According to ML-r2SCAN, Ac₃SmScSi₂Ru₂ (Pmn2₁, #31) has a ΔH_f of -0.54 eV atom⁻¹. At the ML-r2SCAN on a learned potential's paths level, vacancy-mediated oxygen self-diffusion in Ba₇V₄O₁₇ (R-3m, #166) (ion charge: -2, path: the easiest) shows a migration energy ΔE_m of 0.50 eV.